Machine-learning estimates for known or invented materials (not simulated directly)

With ML-r2SCAN+rVV10, we obtain for amorphous silicon zirconium boron oxynitride (Si$_{0.76}$Zr$_{0.16}$B$_{0.08}$O$_{1.021}$N$_{0.626}$) (remark: a learned potential made the glass) a mass density of 3.0 g/cm3.
With ML-r2SCAN+rVV10, we obtain for a-Si$_{0.41}$In$_{0.23}$Sr$_{0.22}$Sn$_{0.14}$O$_{1.67}$ (remark: a learned potential made the glass) a mass density of 4.5 g/cm3.
With ML-r2SCAN+rVV10, we obtain for a-Al$_{0.49}$Ta$_{0.35}$Hf$_{0.16}$O$_{1.93}$ (remark: a learned potential made the glass) a mass density of 6.3 g/cm3.
Calculations on a-S$_{0.51}$Ge$_{0.26}$Te$_{0.23}$ with ML-r2SCAN+rVV10 (remark: a learned potential made the glass) yield a mass density of 3.5 g/cm3.
Calculations on a-B$_{0.65}$Ba$_{0.22}$Al$_{0.13}$O$_{1.39}$ with ML-r2SCAN+rVV10 (remark: a learned potential made the glass) yield a mass density of 3.3 g/cm3.
With ML-r2SCAN+rVV10, we obtain for amorphous Hf14Te86 (remark: a learned potential made the glass) a mass density of 6.1 g/cm3.
Calculations on amorphous C36Sn30Zr17Zn17 oxide with ML-r2SCAN+rVV10 (remark: a learned potential made the glass) yield a mass density of 5.1 g/cm3.
With ML-r2SCAN+rVV10, we obtain for amorphous Ge26As8Te57Se9 (remark: a learned potential made the glass) a mass density of 5.2 g/cm3.
Calculations on a-Al$_{0.59}$B$_{0.32}$Ca$_{0.09}$O$_{1.46}$ with ML-r2SCAN+rVV10 (remark: a learned potential made the glass) yield a mass density of 2.7 g/cm3.
With ML-r2SCAN+rVV10, we obtain for a-Ta$_{0.8}$W$_{0.2}$O$_{x}$ (remark: a learned potential made the glass) a mass density of 6.9 g/cm3.
Calculations on amorphous Al45Zr29La18Nb8 oxide with ML-r2SCAN+rVV10 (remark: a learned potential made the glass) yield a mass density of 4.8 g/cm3.
Calculations on a-Zr$_{0.79}$Mg$_{0.11}$Nb$_{0.1}$O$_{x}$ with ML-r2SCAN+rVV10 (remark: a learned potential made the glass) yield a mass density of 5.3 g/cm3.